Formula  Space group  Case  Functional  Remark  Result
orthorhombic RhSrO2  Cmcm  -  ML-r2SCAN  -  estimated band gap 0.0 eV
LiNbO3 (11−20)/In (101) interface  -  -  ML-r2SCAN+rVV10 with HSE06 band edges  -  electron barrier 0.6 eV
glassy SiO2-La2O3 (molar ratio 96.4:3.6)  -  -  ML-HSE06  a learned potential made the glass  estimated gap with tail states 6.2 eV
hexagonal Re (rhenium)  P6_3/mmc  isolated Ir solute atom  ML-r2SCAN  -  heat of solution from its element -0.7 eV
KSrB3S6  Cc  -  ML-r2SCAN  -  static dielectric constant 7
glassy Se40S29Te18As13  -  -  ML-r2SCAN+rVV10  a learned potential made the glass  formation energy 0.1 eV/atom
monoclinic Pd7Se2 (001) contact on orthorhombic Si2N2O (100)  -  -  ML-r2SCAN+rVV10 with HSE06 band edges  this method failed a lab check  electron barrier 4.2 eV
orthorhombic MnYSi  Pnma  -  ML-r2SCAN  -  plasma frequency 1.7 eV
O-ended PdCoO2 (0001)/RuAl (110) interface  -  -  ML-r2SCAN+rVV10  this method failed a lab check  work of separation 3.5 J/m²
monoclinic Bi8Hg2SiSe3S13  Cm  -  ML-r2SCAN+rVV10  -  bulk modulus 37 GPa
monoclinic V4KO10F  Cm  -  ML-r2SCAN  -  bulk modulus 46 GPa
orthorhombic Ga4AgP3Se2  Cmc2_1  -  ML-r2SCAN+rVV10  -  shear modulus 35 GPa
orthorhombic Mg3Rb2GeAs4  C222  -  ML-r2SCAN+rVV10  without LO-TO splitting  highest zone-center phonon frequency 324 cm⁻¹
YAu deposited on InGaP2 (001)  -  -  ML-r2SCAN with HSE06 band edges  this method failed a lab check  electron barrier 0.5 eV
glassy Si0.67Al0.33O0.48N0.9  -  -  ML-r2SCAN+rVV10  a learned potential made the glass  formation energy -1.8 eV/atom
rhombohedral Y5As2Ir2PdPb  R-3m  (01-12) surface plane  ML-r2SCAN  -  surface energy 1.0 J/m²
BiAlO3/Ca0.5Pb0.5SnO3 on SrTiO3(001)  -  -  an ML model of a dielectric-dependent hybrid + spin-orbit coupling  this method failed a lab check  electron barrier from the first layer into the second 1.0 eV
orthorhombic BiInO3 (100)/tetragonal TeO2 (100)  -  -  ML-r2SCAN+rVV10  this method failed a lab check  work of separation 0.8 J/m²
glassy S54As25Ge9Si8Sb4  -  -  an ML model of a learned potential  -  density 2.9 g/cm³
SrBe4Zn3S8  P21/m  at 300 K  ML-r2SCAN+rVV10  -  isotopically pure lattice thermal conductivity 4 W/(m K)
film of monoclinic ZnV2O6 (10-1) on cubic Tl2PtCl6 (111)  -  -  ML-r2SCAN+rVV10 with HSE06 band edges  -  valence offset (film less substrate) -1.0 eV
zinc blende-structured SiC (110)/RuAl (110) interface  -  -  ML-r2SCAN+rVV10  this method failed a lab check  work of separation 3.6 J/m²
cubic Ir4NaGe12  Im-3  (301) surface plane  ML-r2SCAN  -  surface energy 1.1 J/m²
a-Y0.9Hf0.1O2.05/GaN stack  -  -  ML-r2SCAN with hybrid band edges  a learned potential made the glass; this method failed a lab check  electron barrier 1.6 eV